compound, theory, spacing [Å]
Pb(001)/CeO₂(110) (fluorite structure), ML-r²SCAN+rVV10, 2.56